# Approximate values from a learned model (not first-principles results)

At the ML-r2SCAN with HSE06's shift level, melt-quenched amorphous SiLaZrOx (Si:La:Zr = 66:24:10) (remark: a learned potential made the glass; this method failed a lab check) shows a predicted Eg (Tauc) of 6.11 eV.
At the ML-r2SCAN meta-GGA level, cubic Ir₂SeSn (Fd3̄m) shows a ħω_p of 2.48 eV.
At the ML-HSE06 hybrid DFT level, vanadium on the Sc site in monoclinic La₂S₆ScV (P2₁/c) (remark: further charges may be stable) shows a (+/0) level relative to the valence band maximum of 0.16 eV.
At the ML-r2SCAN meta-GGA level, the (101̄0) facet of hexagonal AlN₂Ta (P6₃/mmc) shows a surface energy per unit area of 2.54 J m-2.
According to an ML model of the study of a defect (r2SCAN, against HSE06's band edges), interstitial Ni in SrCa3O4 (Pm-3m) (remark: further charges may be stable) has a ΔHf of the defect at EF = E_VBM + Eg/2 in its most favorable growth limit of 4.20 eV.
According to ML-r2SCAN meta-GGA, PdPt6B3 (P1) has a ħω_p of 3.88 eV.
According to ML-r2SCAN+D3, melt-quenched amorphous Ge–Si–P–Se (35 at.% Ge, 15 at.% Si, 9 at.% P and 41 at.% Se) (remark: a learned potential made the glass) has an energy of formation per atom of -0.10 eV per atom.
According to ML-r2SCAN meta-GGA, rhombohedral Au₈Cu₉Pd₂Sb (R3m) has a ΔEf of -0.04 eV per atom.
At the ML-vdW-DF3-opt2 level, rhombohedral Pd₂Pt₃V₃ (R3m) shows a predicted band gap of 0.00 eV.
According to ML-r2SCAN+D3, melt-quenched amorphous Si–Sb–Se (37 at.% Si, 15 at.% Sb and 48 at.% Se) (remark: a learned potential made the glass) has a predicted band gap excluding tail states of 1.67 eV.
At the ML-r2SCAN meta-GGA level, dilute-limit Bi incorporation in hexagonal zirconium (P6₃/mmc) shows an E_sol relative to the pure solute element of -0.94 eV.
According to ML-r2SCAN+rVV10 with HSE06 band edges, F-43m ZnTe(110) on Pca21 Bi2MoO6(100) has a VBO (ZnTe − Bi₂MoO₆) of 2.53 eV.
At the ML-r2SCAN+U+rVV10 level, triclinic Cl₉Cs₃La₂ (P1) (at a temperature of 300 K) shows an isotopically pure lattice thermal conductivity of 0.37 W m⁻¹ K⁻¹.
At the ML-r2SCAN meta-GGA level, paired Al-on-Cr and Cr-on-Al antisites in trigonal Al₂CrV₆ (P3̄m1) (charge: 0) shows a swap energy ΔE_swap for two nearby atoms of 0.02 eV.
At the ML-r2SCAN with HSE06 band edges level, a Li-for-Cd substitution in spinel CdSc₂Se₄ (remark: further charges may be stable) shows a (0/-) level relative to the valence band maximum of 0.01 eV.
According to ML-r2SCAN+rVV10, melt-quenched amorphous Sn–P–Se–S (14 at.% Sn, 17 at.% P, 66 at.% Se and 3 at.% S) (remark: a learned potential made the glass) has a density of 4.25 g/cm³.
At the ML-r2SCAN meta-GGA level, paired Th-on-Si and Si-on-Th antisites in tetragonal Si₃Th₅ (I4/mcm) (charge: 0) shows a swap energy ΔE_swap for two nearby atoms of 2.67 eV.
At the ML model of the study of adsorption in HSE06+D4 (starting from r2SCAN's structures) level, the (201) facet of orthorhombic InNiZn₃ (Cmmm) shows a CO adsorption energy (HSE06+D4) of -1.64 eV.
At the ML-HSE06 with spin–orbit coupling level, the junction between In₀.₂₅Ga₀.₇₅As₀.₃₇₅P₀.₆₂₅ and In₀.₀₆₂₅Al₀.₆₈₇₅Ga₀.₂₅As, pseudomorphic on AlAs₀.₆₈₇₅Sb₀.₃₁₂₅(001) (remark: this method failed a lab check) shows a CBO (In₀.₀₆₂₅Al₀.₆₈₇₅Ga₀.₂₅As − In₀.₂₅Ga₀.₇₅As₀.₃₇₅P₀.₆₂₅) of 0.33 eV.
At the ML-r2SCAN with HSE06's shift level, amorphous Sn90Al10 oxide (remark: a learned potential made the glass; this method failed a lab check) shows a predicted Eg (Tauc) of 2.30 eV.
According to ML-r2SCAN+rVV10 with HSE06 band edges, V(110) on BiOCl(001) (matlockite structure) has a φBn of 0.04 eV.
According to ML-HSE06 with spin–orbit coupling, GaAs0.75Sb0.25/In0.0625Al0.875Ga0.0625As on GaAs(001) (remark: this method failed a lab check) has a CBO (In₀.₀₆₂₅Al₀.₈₇₅Ga₀.₀₆₂₅As − GaAs₀.₇₅Sb₀.₂₅) of 0.11 eV.
According to ML-r2SCAN with HSE06 band edges, MoNi₄ on AlN(0001̄) (remark: this method failed a lab check) has a φBn of 3.02 eV.
At the ML-HSE06 hybrid DFT level, the (221) facet of cubic KO₆Sb₂Ta (Pa3̄) (from the bulk band edges) shows a VBM depth below vacuum of 6.50 eV.
According to ML-r2SCAN+rVV10 with HSE06 band edges, the HfN(100)/1L Sb₂Te₃ junction (remark: this method failed a lab check) has a φBn of -0.41 eV.
According to ML-r2SCAN meta-GGA, Fe and Ge on each other's sites in Fe2Ge (Pnma) (charge: 0) has a swap energy ΔE_swap for two nearby atoms of 1.16 eV.
At the ML-HSE06 hybrid DFT level, melt-quenched amorphous TeAlLaOx (Te:Al:La = 52:28:20) (remark: a learned potential made the glass) shows a predicted bandgap with tail states of 3.98 eV.
According to ML-r2SCAN+rVV10, melt-quenched amorphous LaZrTaAlOx (La:Zr:Ta:Al = 52:24:12:12) (remark: a learned potential made the glass) has an elastic modulus (E) of 97 GPa.
According to ML-r2SCAN meta-GGA, monoclinic La₃PdZn (C2/m) has a ΔEf of -0.43 eV per atom.
At the ML-HSE06 hybrid DFT level, trigonal ordered NaTlNiBr₁.₅Cl₄.₅ (P3̄1c) shows an electronic contribution to the dielectric constant of 3.42.
According to ML-r2SCAN+rVV10 with HSE06 band edges, Ta(110)/BaF₂(111) has a φBn of 2.36 eV.
According to ML-HSE06 with spin–orbit coupling, AlAs0.875Sb0.125/Al0.375Ga0.625P0.6875Sb0.3125 on AlP0.75Sb0.25(110) (remark: this method failed a lab check) has a VBO (AlAs₀.₈₇₅Sb₀.₁₂₅ − Al₀.₃₇₅Ga₀.₆₂₅P₀.₆₈₇₅Sb₀.₃₁₂₅) of -0.29 eV.